{"compound": "SrBa3Si2", "space_group": "No. 26", "method": "ML-DFT (r2SCAN)", "vm [km/s]": 2.02}
{"compound": "V4Rh2Pt3", "space_group": "No. 12", "method": "ML-DFT (r2SCAN)", "vm [km/s]": 3.23}
{"compound": "Sc6RhS12", "space_group": "R-3", "method": "ML-DFT (r2SCAN)", "vm [km/s]": 3.33}
{"compound": "Hf3ZrMn4Zn4Ni4", "space_group": "No. 99", "method": "ML-DFT (r2SCAN)", "vm [km/s]": 2.66}
{"compound": "La6GdIr", "space_group": "C2/c", "method": "ML-DFT (r2SCAN)", "vm [km/s]": 1.62}
{"compound": "LiC", "space_group": "No. 71", "method": "ML-DFT (r2SCAN)", "vm [km/s]": 4.84}
{"compound": "CaPdGe3", "space_group": "I4mm", "method": "ML-DFT (r2SCAN)", "vm [km/s]": 2.17}
{"compound": "Sc2Al6CrNi6", "space_group": "No. 123", "method": "ML-DFT (r2SCAN)", "vm [km/s]": 3.92}
{"compound": "Ti2NbB4", "space_group": "No. 71", "method": "ML-DFT (r2SCAN)", "vm [km/s]": 7.06}
{"compound": "Nb3Ag2O", "space_group": "Fd-3m", "method": "ML-DFT (r2SCAN)", "vm [km/s]": 3.09}
{"compound": "Ca3Ga2Si3O12 garnet", "method": "ML-DFT (r2SCAN)", "vm [km/s]": 5.26}
{"compound": "Ra3Co2WO9", "space_group": "No. 1", "method": "ML-r²SCAN+U", "vm [km/s]": 2.54}
{"compound": "Ca2Co4PdAs3", "space_group": "No. 115", "method": "ML-DFT (r2SCAN)", "vm [km/s]": 3.04}
{"compound": "Na2Li5As4Pt3Au", "space_group": "No. 166", "method": "ML-DFT (r2SCAN)", "vm [km/s]": 2.14}
{"compound": "Y2PtZnC", "space_group": "No. 123", "method": "ML-DFT (r2SCAN)", "vm [km/s]": 2.95}
{"compound": "Li2NbCl4", "space_group": "No. 15", "method": "ML-r²SCAN+U", "vm [km/s]": 2.36}
{"compound": "TaNiCoCu", "space_group": "No. 119", "method": "ML-DFT (r2SCAN)", "vm [km/s]": 3.08}
{"compound": "Fr3Mo2O6F3", "space_group": "P63/mmc", "method": "ML-DFT (r2SCAN)", "vm [km/s]": 1.60}
{"compound": "RbAgH13C5N7O6", "space_group": "C2/c", "method": "ML-r²SCAN+rVV10", "vm [km/s]": 1.94}
{"compound": "AuPtSn", "space_group": "No. 198", "method": "ML-DFT (r2SCAN)", "vm [km/s]": 1.35}
{"compound": "Sr8Sc", "space_group": "I4/mmm", "method": "ML-DFT (r2SCAN)", "vm [km/s]": 1.75}
{"compound": "Hf(HPO3)2", "space_group": "No. 147", "method": "ML-r²SCAN+rVV10", "vm [km/s]": 2.69}
{"compound": "Ca3Ir4Ge4", "space_group": "No. 217", "method": "ML-DFT (r2SCAN)", "vm [km/s]": 2.48}
{"compound": "Ca2MgAg4Ga3", "space_group": "No. 115", "method": "ML-DFT (r2SCAN)", "vm [km/s]": 1.84}
{"compound": "C17H17NSe4Zn", "space_group": "No. 5", "method": "ML-r²SCAN+rVV10", "vm [km/s]": 1.67}
{"compound": "GeP2", "space_group": "Pa-3", "method": "ML-DFT (r2SCAN)", "vm [km/s]": 4.19}
{"compound": "Sc2C2Se", "space_group": "No. 15", "method": "ML-DFT (r2SCAN)", "vm [km/s]": 4.12}
{"compound": "Ta4Ti5Mn4Nb2", "space_group": "No. 97", "method": "ML-DFT (r2SCAN)", "vm [km/s]": 3.02}
{"compound": "Zr4InC2As", "space_group": "No. 187", "method": "ML-DFT (r2SCAN)", "vm [km/s]": 4.04}
{"compound": "Sc6SiC2S3", "space_group": "Aem2", "method": "ML-DFT (r2SCAN)", "vm [km/s]": 5.34}
{"compound": "Tm8Sc16Te12C3Se3S6", "space_group": "No. 166", "method": "ML-DFT (r2SCAN)", "vm [km/s]": 3.15}
{"compound": "Cd2TeS", "space_group": "No. 166", "method": "ML-r²SCAN+rVV10", "vm [km/s]": 2.19}